Learned estimates of DFT results for possibly hypothetical materials.

the junction between Ba0.5Ca0.5HfO3 and LaAl0.75In0.25O3, strained to Sr0.5Ca0.5HfO3 (001) was studied in an ML model of a dielectric-dependent hybrid+SOC (remark: this method failed a lab check), where its valence band offset E_v(Ba0.5Ca0.5HfO3) − E_v(LaAl0.75In0.25O3) equals -0.5 eV.

the junction between BaHf0.75Ti0.25O3 and PbZrO3, strained to SrTiO3 (001) was studied in an ML model of a dielectric-dependent hybrid+SOC (remark: this method failed a lab check), where its valence band offset E_v(BaHf0.75Ti0.25O3) − E_v(PbZrO3) equals -1.1 eV.

Within an ML model of a dielectric-dependent hybrid+SOC, the junction between KTaO3 and SrZr0.25Sn0.75O3, strained to PrScO3 (001) (remark: this method failed a lab check) is found to have a valence band offset E_v(KTaO3) − E_v(SrZr0.25Sn0.75O3) of 0.5 eV.

the junction between PbSnO3 and NaTaO3, strained to YLuO3 (001) was studied in an ML model of a dielectric-dependent hybrid+SOC (remark: this method failed a lab check), where its valence band offset E_v(PbSnO3) − E_v(NaTaO3) equals 0.5 eV.

the junction between BaSnO3 and CaZrO3, strained to YScO3 (001) was studied in an ML model of a dielectric-dependent hybrid+SOC (remark: this method failed a lab check), where its valence band offset E_v(BaSnO3) − E_v(CaZrO3) equals -0.3 eV.

the junction between PbSnO3 and Ca0.5Pb0.5SnO3, strained to KTaO3 (001) was studied in an ML model of a dielectric-dependent hybrid+SOC (remark: this method failed a lab check), where its valence band offset E_v(PbSnO3) − E_v(Ca0.5Pb0.5SnO3) equals -0.2 eV.

K0.5Na0.5Ta0.5Nb0.5O3/KNbO3 on Ba0.5Sr0.5Zr0.75Sn0.25O3(001) was studied in an ML model of a dielectric-dependent hybrid+SOC (remark: this method failed a lab check), where its valence band offset E_v(K0.5Na0.5Ta0.5Nb0.5O3) − E_v(KNbO3) equals -0.1 eV.

BaSnO3/LaScO3 on BiScO3(001) was studied in an ML model of a dielectric-dependent hybrid+SOC (remark: this method failed a lab check), where its valence band offset E_v(BaSnO3) − E_v(LaScO3) equals -0.6 eV.

the junction between KTaO3 and AgTa0.5Sb0.5O3, strained to Ba0.5Sr0.5TiO3 (001) was studied in an ML model of a dielectric-dependent hybrid+SOC (remark: this method failed a lab check), where its valence band offset E_v(KTaO3) − E_v(AgTa0.5Sb0.5O3) equals -0.5 eV.

Within an ML model of a dielectric-dependent hybrid+SOC, the junction between β-AlLuO3 and β-Al0.75Ga1.25O3, strained to β-Ga2O3 (001) (remark: this method failed a lab check) is found to have a valence band offset E_v(β-AlLuO3) − E_v(β-Al0.75Ga1.25O3) of 0.2 eV.

the junction between β-Al0.75Ga1.25O3 and β-Al0.25In0.5Ga1.25O3, strained to β-Ga2O3 (001) was studied in an ML model of a dielectric-dependent hybrid+SOC (remark: this method failed a lab check), where its valence band offset E_v(β-Al0.75Ga1.25O3) − E_v(β-Al0.25In0.5Ga1.25O3) equals -0.2 eV.

the junction between La0.5Bi0.5InO3 and Ba0.5Sr0.5Zr0.5Sn0.5O3, strained to BaHf0.5Ti0.5O3 (001) was studied in an ML model of a dielectric-dependent hybrid+SOC (remark: this method failed a lab check), where its valence band offset E_v(La0.5Bi0.5InO3) − E_v(Ba0.5Sr0.5Zr0.5Sn0.5O3) equals 1.2 eV.

Within an ML model of a dielectric-dependent hybrid+SOC, the junction between β-Al0.5In0.5GaO3 and β-Al0.75Ga1.25O3, strained to β-In0.25Ga1.75O3 (010) (remark: this method failed a lab check) is found to have a valence band offset E_v(β-Al0.5In0.5GaO3) − E_v(β-Al0.75Ga1.25O3) of 0.1 eV.

Within an ML model of a dielectric-dependent hybrid+SOC, the junction between K0.5Ag0.5SbO3 and Ba0.5Sr0.5TiO3, strained to BiAl0.25Sc0.75O3 (001) (remark: this method failed a lab check) is found to have a valence band offset E_v(K0.5Ag0.5SbO3) − E_v(Ba0.5Sr0.5TiO3) of 0.2 eV.

Within an ML model of a dielectric-dependent hybrid+SOC, the junction between β-Al1.25In0.5Ga0.25O3 and β-Al0.75In0.5Ga0.75O3, strained to β-Al1.25Ga0.75O3 (010) (remark: this method failed a lab check) is found to have a valence band offset E_v(β-Al1.25In0.5Ga0.25O3) − E_v(β-Al0.75In0.5Ga0.75O3) of -0.2 eV.

the junction between Ba0.5Sr0.5TiO3 and KTaO3, strained to PbZrO3 (001) was studied in an ML model of a dielectric-dependent hybrid+SOC (remark: this method failed a lab check), where its valence band offset E_v(Ba0.5Sr0.5TiO3) − E_v(KTaO3) equals 0.3 eV.

Within an ML model of a dielectric-dependent hybrid+SOC, LaLuO3/Ba0.5Sr0.5HfO3 on LaAl0.25Sc0.75O3(001) (remark: this method failed a lab check) is found to have a valence band offset E_v(LaLuO3) − E_v(Ba0.5Sr0.5HfO3) of 0.9 eV.

Within an ML model of a dielectric-dependent hybrid+SOC, the junction between β-AlIn0.25Ga0.75O3 and β-Al1.5Ga0.5O3, strained to β-Al0.25Ga1.75O3 (−201) (remark: this method failed a lab check) is found to have a valence band offset E_v(β-AlIn0.25Ga0.75O3) − E_v(β-Al1.5Ga0.5O3) of 0.4 eV.

Within an ML model of a dielectric-dependent hybrid+SOC, the junction between Ba0.5Pb0.5Hf0.75Sn0.25O3 and NaTa0.5Sb0.5O3, strained to PbZr0.25Ge0.75O3 (001) (remark: this method failed a lab check) is found to have a valence band offset E_v(Ba0.5Pb0.5Hf0.75Sn0.25O3) − E_v(NaTa0.5Sb0.5O3) of 1.1 eV.

Within an ML model of a dielectric-dependent hybrid+SOC, the junction between AgTaO3 and SrSn0.5Ti0.5O3, strained to PbSnO3 (001) (remark: this method failed a lab check) is found to have a valence band offset E_v(AgTaO3) − E_v(SrSn0.5Ti0.5O3) of 0.8 eV.

the junction between NaNbO3 and SrSn0.5Ti0.5O3, strained to Ca0.5Pb0.5SnO3 (001) was studied in an ML model of a dielectric-dependent hybrid+SOC (remark: this method failed a lab check), where its valence band offset E_v(NaNbO3) − E_v(SrSn0.5Ti0.5O3) equals 0.4 eV.

Within an ML model of a dielectric-dependent hybrid+SOC, the junction between Ca0.5Pb0.5Zr0.5Hf0.5O3 and KTaO3, strained to PbZr0.25Sn0.75O3 (001) (remark: this method failed a lab check) is found to have a valence band offset E_v(Ca0.5Pb0.5Zr0.5Hf0.5O3) − E_v(KTaO3) of 0.8 eV.

Within an ML model of a dielectric-dependent hybrid+SOC, the junction between β-AlIn0.5Ga0.5O3 and β-AlGaO3, strained to β-Al0.75Ga1.25O3 (−201) (remark: this method failed a lab check) is found to have a valence band offset E_v(β-AlIn0.5Ga0.5O3) − E_v(β-AlGaO3) of 0.5 eV.

SrHf0.5Ge0.5O3/SrHfO3 on SrSnO3(001) was studied in an ML model of a dielectric-dependent hybrid+SOC (remark: this method failed a lab check), where its valence band offset E_v(SrHf0.5Ge0.5O3) − E_v(SrHfO3) equals 0.1 eV.

Within an ML model of a dielectric-dependent hybrid+SOC, the junction between β-In0.25Ga1.75O3 and β-Al0.75Ga1.25O3, strained to β-Al0.5In0.5GaO3 (010) (remark: this method failed a lab check) is found to have a valence band offset E_v(β-In0.25Ga1.75O3) − E_v(β-Al0.75Ga1.25O3) of -0.1 eV.

Within an ML model of a dielectric-dependent hybrid+SOC, the junction between Ba0.5Sr0.5Zr0.25Sn0.75O3 and KNbO3, strained to AgNbO3 (001) (remark: this method failed a lab check) is found to have a valence band offset E_v(Ba0.5Sr0.5Zr0.25Sn0.75O3) − E_v(KNbO3) of -0.4 eV.

the junction between NaSbO3 and LaAl0.5Sc0.5O3, strained to KTaO3 (001) was studied in an ML model of a dielectric-dependent hybrid+SOC (remark: this method failed a lab check), where its valence band offset E_v(NaSbO3) − E_v(LaAl0.5Sc0.5O3) equals -0.6 eV.

the junction between AgNbO3 and KNb0.75Sb0.25O3, strained to BiAl0.25Sc0.75O3 (001) was studied in an ML model of a dielectric-dependent hybrid+SOC (remark: this method failed a lab check), where its valence band offset E_v(AgNbO3) − E_v(KNb0.75Sb0.25O3) equals 1.0 eV.

the junction between Ca0.5Pb0.5TiO3 and SrTiO3, strained to KTaO3 (001) was studied in an ML model of a dielectric-dependent hybrid+SOC (remark: this method failed a lab check), where its valence band offset E_v(Ca0.5Pb0.5TiO3) − E_v(SrTiO3) equals 1.0 eV.

Within an ML model of a dielectric-dependent hybrid+SOC, the junction between SrZr0.5Ti0.5O3 and KNb0.25Sb0.75O3, strained to PrScO3 (001) (remark: this method failed a lab check) is found to have a valence band offset E_v(SrZr0.5Ti0.5O3) − E_v(KNb0.25Sb0.75O3) of 0.2 eV.

PbHfO3/BaZrO3 on PrScO3(001) was studied in an ML model of a dielectric-dependent hybrid+SOC (remark: this method failed a lab check), where its valence band offset E_v(PbHfO3) − E_v(BaZrO3) equals 1.2 eV.

β-In0.25Ga1.75O3/β-Al1.5Ga0.5O3 on β-Ga2O3(−201) was studied in an ML model of a dielectric-dependent hybrid+SOC (remark: this method failed a lab check), where its valence band offset E_v(β-In0.25Ga1.75O3) − E_v(β-Al1.5Ga0.5O3) equals 0.5 eV.